Estimates, from a fitted model

For each compound: ML-estimated elastic stiffness c_44 [GPa]; ML-estimated highest phonon frequency [cm⁻¹]; ML-estimated atomic volume Ω [Å³]
Pd₀.₉Pt₀.₁ | 80 220 14.81
Mg₂Sn₀.₁Si₀.₉ | 46.5 280 21.8
W₀.₈₅Nd₀.₁₅N₀.₉₈ | 117 700 11.60
AlTe₃As₂P | 16.3 440 28.5
Al₀.₃₂Mg₀.₄₈Co₆.₃₂W₀.₈₈ | 120 330 11.87
Rh₃Si | 95 350 13.26
cubic TlSrH₃ (Pm3̄m) | 21.0 1200 16.58
Tm₀.₉₈Gd₀.₀₂Cd | 48.2 130 24.7
TaTiCo | 63 330 14.97
Ti1.6Al0.4 | 66 320 16.96
CeAuIn5 | 31.8 170 24.5
LaNi2B2N | 72 930 11.73
YOs₂In | 73 250 18.62
Be₂Zn₃F₁₀ | 37.2 800 11.14
HfC₀.₀₂₄N₀.₇₇₆ | 129 580 12.78
Sc2Ti2O7 | 91 820 11.09